Note: every value here is a machine-learned estimate of the named method's result; none was calculated or measured. Some random noise has been added.

ML-estimated r²SCAN+rVV10 puts the relaxed work of separation (cost per unit area of detaching the film, with the impurity on the more favourable face) for a layer of chromium(110) on a substrate of rock salt-type titanium nitride (110) with N at 11.9 atoms per nm² sandwiched between them (remark: this method has passed no lab check, and failed one on pairs that react) at about 2.31 J m⁻².
For an overlayer of titanium nitride (001) on Ru-ended caesium chloride-type ruthenium monosilicide (111) with Cr at 6.8 atoms per nm² at the buried interface (remark: not checked against measurements), ML-estimated r²SCAN gives the relaxed work of adhesion as about 2.81 J m⁻².
The value we adopt for the ML-estimated r²SCAN relaxed work of adhesion of silver(111) on orthorhombic perovskite-type lanthanum gallate (010) with S at a dose of 7.7e14 cm^-2 between them (remark: not checked against measurements) is about 0.66 J m⁻².
Property: interfacial work of separation; system: copper(111) deposited over H impurities at 4.4e14 cm⁻² on zirconia(101) (tetragonal zirconia type) (remark: not checked against measurements); ML-estimated r²SCAN value: 0.8 J m⁻².
Result for a film of silver(111) on W-ended tungsten carbide-type tungsten carbide (0001) with H at an areal density of 9.8 nm^-2 at the interface (remark: this method has passed no lab check, and failed one on pairs that react), ML-estimated r²SCAN+rVV10 level, relaxed interfacial work of separation: 1.8 J m⁻².
